Estimated by a model fitted to DFT

ordered Hf0.5Zr0.5O2 (No. 7), complex of a substitutional Na impurity at the Hf site and a substitutional Al impurity at the Zr site, chemically ordered alloy by estimated DFT-HSE06 -> complex binding energy for (Al_Zr–Na_Hf)^× formed from Al_Zr^× + Na_Hf^× (isolated defects minus complex) 1.36 eV